Machine-learning estimates for real and hypothetical materials:

Within ML-r2SCAN, Ta4Cr2Al3C3 (C2/c, #15) is found to have a volume-normalised absorption cross-section of a small spherical particle in water over 400–700 nm of 12 μm²/μm³.